Machine-learning estimates, not calculations

I4/m Ta4N5(100) on P-3m1 BaMg2P2(10-11) by surrogate r2SCAN+rVV10 (remark: this method failed a lab check: work of separation) => interface separation energy 1.3 J m-2
tin(110) [I4₁/amd]/dimolybdenum boride (211) [I4/mcm] by surrogate r2SCAN+rVV10 => interface separation energy 2.7 J m-2